Predictions of a model fitted to DFT for known or invented materials (not calculations).

Calculations on melt-quenched amorphous Bi$_{0.25}$In$_{0.09}$Te$_{0.43}$Se$_{0.23}$ with ML-r2SCAN+rVV10 (remark: a learned potential made the glass) yield an elastic modulus of 23.2 GPa. With ML-HSE06+SOC, we obtain for the GaAs–Al$_{0.4375}$Ga$_{0.5625}$As heterointerface, strained to GaSb (001) (remark: this method failed a lab check) a conduction band offset of the second layer with respect to the first layer of 0.44 eV. Calculations on a (10-10)-oriented surface of TaSc$_{2}$O$_{3}$ (tantalum scandium oxide) (No. 187) with ML-r2SCAN meta-GGA yield a surface formation energy of 1.31 J/m^2. Calculations on neutral $\mathrm{V_{Au}}$ in Au-Pt compound AuPt (No. 13) (Au-rich) with ML-r2SCAN meta-GGA yield a defect formation energy of 0.65 eV. Calculations on the single-layer GeS/Cr(100) interface with ML-r2SCAN+rVV10 yield a work of separation without relaxation of 5.39 J/m^2. With ML-r2SCAN meta-GGA, we obtain for an amorphous SiO$_{2}$/HfO$_{2}$ stack with an oxide layer whose cations are 50% barium and 50% indium (remark: a learned potential made the glass; this method failed a lab check; the HfO2 is largely crystalline) a gate threshold voltage shift of -0.909 V. Calculations on Sn$_{10}$Te$_{5}$Se$_{3}$S$_{2}$ (No. 6) with ML-r2SCAN+rVV10 yield an E$_{form}$ of -0.35 eV per atom. Calculations on Pd16Mg3Ni4Ta (R3m) with ML-r2SCAN meta-GGA yield a plasma frequency ω$_{p}$ of 3.06 eV. With ML-r2SCAN meta-GGA, we obtain for YAlSi (yttrium aluminum silicide) (No. 109) an E$_{form}$ of -0.68 eV per atom. With ML-HSE06+SOC, we obtain for the CdSe–In$_{0.3125}$Al$_{0.6875}$As$_{0.5}$Sb$_{0.5}$ heterointerface, strained to CdS$_{0.375}$Te$_{0.625}$ (110) (remark: this method failed a lab check) a conduction band offset of the second layer with respect to the first layer of 0.73 eV. With ML-r2SCAN+rVV10, we obtain for Tl(0001) bonded to TiAl-terminated Ti$_{3}$AlN(001) (antiperovskite type) (remark: this method failed a lab check) a W$_{sep}$ of 1.55 J/m^2. Calculations on Zr$_{4}$Lu$_{2}$NdLaO$_{14}$ (No. 8) with ML-r2SCAN meta-GGA yield a K$_{0}$ of 174 GPa. With ML-r2SCAN+rVV10, we obtain for Fm-3m LaMg3(100) on Pm-3m CsHgF3(110) (remark: this method failed a lab check) a W$_{sep}$ of 3.85 J/m^2. Calculations on a (-112)-oriented surface of V-Mo-Al compound V$_{3}$MoAl (No. 2) with ML-DFT (PBEsol) yield a WF of 4.67 eV. Calculations on a (010)-oriented surface of SnZnSbP (No. 9) (from the bulk band edges) with ML-r2SCAN+rVV10 yield an ionization energy of 4.81 eV. With ML-DFT (PBEsol), we obtain for Hf$_{2}$TiAlN (hafnium titanium aluminum nitride) (No. 123) an intrinsic resistivity at 300 K of 54 uOhm cm. Calculations on AlAs0.5625Sb0.4375/In0.875Ga0.125As0.1875P0.8125 on InP(001) with ML-HSE06+SOC (remark: this method failed a lab check) yield a conduction band offset of the second layer with respect to the first layer of -0.64 eV. With ML-HSE06 hybrid DFT, we obtain for $\mathrm{Ba_{K}}$ in K$_{2}$NaSb (potassium sodium antimonide) (No. 216) (remark: further charges may be stable) a trap level E$_{t}$ − E$_{v}$ (-/0) of 1.67 eV. With ML-r2SCAN+rVV10 with HSE06 band edges, we obtain for ZnSiN$_{2}$(010) with a CaO$_{2}$(001) overlayer a valence band offset of the film with respect to the substrate of -0.71 eV. With ML-HSEsol, we obtain for In$_{17}$AuSb$_{6}$S$_{36}$ (No. 6) a predicted electronic band gap of 1.30 eV. With ML-r2SCAN+rVV10, we obtain for Sr$_{4}$Sb$_{2}$Se$_{7}$ (No. 166) an electron effective mass of 0.29 m_e. Calculations on Pu$_{7}$As$_{6}$F$_{10}$ (No. 174) with ML-r2SCAN meta-GGA yield an E$_{form}$ of -2.85 eV per atom. With ML-r2SCAN meta-GGA, we obtain for melt-quenched amorphous Mg$_{0.49}$Al$_{0.3}$Si$_{0.21}$O$_{1.36}$ (remark: a learned potential made the glass) a static relative permittivity of 8.2. With ML-r2SCAN+rVV10, we obtain for amorphous Hf87Ti9Al4 oxynitride with 24% N (remark: a learned potential made the glass) a mass density ρ$_{m}$ of 9.18 g/cm3.